Within ML-r2SCAN, V3Ga in contact with ZrO2, with 4.5 interfacial O atoms per nm² (remark: a learned potential made the glass) is found to have a unrelaxed work of separation of 3.1 J/m².
Within ML-r2SCAN, amorphous germanium-arsenic-tellurium-selenium (25 at.% Ge, 26 at.% As, 13 at.% Te and 36 at.% Se) (remark: a learned potential made the glass) is found to have a static dielectric constant of 14.
Within ML-r2SCAN+U, AlMn5Sr3P6O25 (Cm, monoclinic) is found to have an estimated band gap of 2.6 eV.
Within an ML model of a learned potential, amorphous Si/Ti-doped Ta2O5 (21 cation % Si and 3 cation % Ti) is found to have a density of 5.5 g/cm³.